Compound & Functional & Remark & Schottky barrier height for electrons [eV] \\
\hline
ScGa/BP(001) & ML-r2SCAN with HSE06 band edges & this method failed a lab check & 0.78 \\